# Machine-learning estimates (not first-principles results)

Compound; Space group; System; Theory; Activation energy for migration [eV]
Li₂SeO₃; P2₁/c; Li vacancy hopping, ion charge: 1, path: the easiest; ML-r²SCAN on a learned potential's paths; 0.53